Task: estimate the ML-DFT-r2SCAN result for orthorhombic Sc2Co2Si (Immm).
Answer: spin polarisation at Fermi level 3 %

Q: What does ML-r2SCAN+rVV10 give for rhombohedral SrY38U14In14Te4 (R-3)?
A: The lead of parallel spins over the best other order is -16 meV per magnetic atom.